Estimated by a model fitted to DFT

| compound | method | remark | result |
|---|---|---|---|
| cubic Ag(110) covered by rhombohedral MoB2(10-14) | ML-estimated r2SCAN+rVV10 | - | work of separation (WoS) 2.3 J m⁻² |
| Pm-3m CuAu3(111) on I4/mmm In(101) | ML-estimated r2SCAN+rVV10 | - | work of separation (WoS) 1.8 J m⁻² |
| tetragonal RbN3(101) covered by cubic Ag(100) | ML-estimated r2SCAN+rVV10 | this method failed a lab check: work of separation | work of separation (WoS) 0.4 J m⁻² |
| Sb(0001) bonded to CaMoO4(001) | ML-estimated r2SCAN+rVV10 | this method failed a lab check: a work of adhesion's change between two substrates | interfacial cleavage energy 0.3 J m⁻² |
| rhombohedral Sb2TeSe2(0001) covered by orthorhombic IrSi(011) | ML-estimated r2SCAN+rVV10 | this method failed a lab check: work of separation | work of separation (WoS) 0.6 J m⁻² |
| RuAl(110) on Ti-ended Ti2GaC(0001) (211 MAX structure) | ML-estimated r2SCAN+rVV10 | this method has passed no lab check, and failed one on pairs that react | interfacial cleavage energy 5 J m⁻² |
| I-4 InPS4(100) on P21 Te2O5(100) | ML-estimated r2SCAN+rVV10 | - | work of separation (WoS) 0.8 J m⁻² |
| P63/mcm Zr5Al3C(10-10) on Cmcm HfGe2(010) | ML-estimated r2SCAN+rVV10 | - | work of separation (WoS) 3.1 J m⁻² |
| cubic Li3Sb(110) covered by cubic CuCl(110) | ML-estimated r2SCAN+rVV10 | - | work of separation (WoS) 0.9 J m⁻² |
| rhombohedral RbSmO2(0001) covered by InSe(0001) (P63/mmc) | ML-estimated r2SCAN+rVV10 | - | work of separation (WoS) 0.3 J m⁻² |
| cubic LaH2(111) covered by cubic Nb(110) | ML-estimated r2SCAN+rVV10 | - | work of separation (WoS) 2.1 J m⁻² |
| orthorhombic SrN6(001) covered by cubic Cr(100) | ML-estimated r2SCAN+rVV10 | this method failed a lab check: work of separation | work of separation (WoS) 1.8 J m⁻² |
| cubic Au(100) covered by hexagonal AlB2(0001) | ML-estimated r2SCAN+rVV10 | - | work of separation (WoS) 3.1 J m⁻² |
| SiO2(100) (P41212) covered by hexagonal RhTe(10-10) | ML-estimated r2SCAN+rVV10 | this method failed a lab check: work of separation | work of separation (WoS) 1.2 J m⁻² |
| P6/mmm TiB2(10-12) on I4/mmm Y2BiO2(001) | ML-estimated r2SCAN+rVV10 | - | work of separation (WoS) 2.7 J m⁻² |
| TiO2(100) (P42/mnm) covered by rhombohedral KTbS2(10-11) | ML-estimated r2SCAN+rVV10 | - | work of separation (WoS) 0.4 J m⁻² |
| SiO2(110) (I-42d) covered by cubic V3Sb(110) | ML-estimated r2SCAN+rVV10 | this method failed a lab check: work of separation | work of separation (WoS) 2.8 J m⁻² |
| rhombohedral BiFeO3(11-20) covered by hexagonal Ti2GaC(0001) | ML-estimated r2SCAN+rVV10 | this method failed a lab check: work of separation | work of separation (WoS) 4.8 J m⁻² |
| orthorhombic BaCl2(001) covered by cubic YZn(110) | ML-estimated r2SCAN+rVV10 | this method failed a lab check: work of separation | work of separation (WoS) 0.7 J m⁻² |
| tetragonal SrHBr(001) covered by tetragonal Cu2CdSiTe4(001) | ML-estimated r2SCAN+rVV10 | - | work of separation (WoS) 0.3 J m⁻² |
| I4/mcm Hf2Si(001) on P-6m2 MoP(10-10) | ML-estimated r2SCAN+rVV10 | - | work of separation (WoS) 4.4 J m⁻² |
| cubic NdB6(111) covered by cubic LaSn3(111) | ML-estimated r2SCAN+rVV10 | - | work of separation (WoS) 1.2 J m⁻² |
| cubic Cr(110) covered by tetragonal TiAl3(101) | ML-estimated r2SCAN+rVV10 | - | work of separation (WoS) 3.4 J m⁻² |
| Os(0001) bonded to Pb-terminated PbTiO3(100) | ML-estimated r2SCAN+rVV10 | this method failed a lab check: a work of adhesion's change between two substrates | interfacial cleavage energy 1.1 J m⁻² |